Compound & Symmetry & System & Method & Remark & Ionization potential [eV] \\
\hline
TiAlGdO5 & P-1, triclinic & (111) facet, from the bulk band edges & ML-DFT (r2SCAN) & - & 7.0 \\
ordered Ge0.125Si0.875C & Pmm2, orthorhombic & (121) facet, from the bulk band edges & ML-DFT (r2SCAN) & - & 6.0 \\
pyrochlore Zr2Gd2O7 & - & (110) facet, from the bulk band edges & ML-hybrid DFT (HSE06) & - & 6.3 \\
Ca2B2O5 & P21/c, monoclinic & (111) facet, from the bulk band edges & ML-DFT (r2SCAN) & - & 6.1 \\
Sr2Sc2In4O11 & P-1, triclinic & (101) facet, from the bulk band edges & ML-DFT (r2SCAN) & - & 5.8 \\
MgGeAs2 & I-42d & (101) surface, from the bulk band edges & ML-DFT (r2SCAN) & - & 4.6 \\
SmFeO3 & Pnma & (010) surface, from the bulk band edges & ML-r²SCAN+U & 4f levels left out & 5.8 \\
CaSO3 & Ama2, orthorhombic & (113) facet, from the bulk band edges & ML-hybrid DFT (HSE06) & - & 7.1 \\
Sr2CoNb2O8 & P21/c, monoclinic & (100) facet, from the bulk band edges & ML-r²SCAN+U & - & 5.4 \\
NaBaAs & P-62m & (30-32) surface, from the bulk band edges & ML-r²SCAN+rVV10 & - & 2.8 \\
WMo3Mg2O14 & P21, monoclinic & (100) facet, from the bulk band edges & ML-DFT (r2SCAN) & - & 8.8 \\
YOF & Pnma, orthorhombic & (100) facet, from the bulk band edges & ML-hybrid DFT (HSE06) & - & 7.1 \\
CuAl2OCl5 & Pnma, orthorhombic & (001) facet, from the bulk band edges & ML-hybrid DFT (HSE06) & - & 6.9 \\
CrZnF6 & R-3, rhombohedral & (01-12) facet, from the bulk band edges & ML-hybrid DFT (HSE06) & - & 10.4 \\
SnFe2ZrSb2O12 & P21, monoclinic & (10-3) facet, from the bulk band edges & ML-hybrid DFT (HSE06) & - & 8.6 \\
ScAsO4 & I41/amd, tetragonal & (110) facet, from the bulk band edges & ML-hybrid DFT (HSE06) & - & 9.4 \\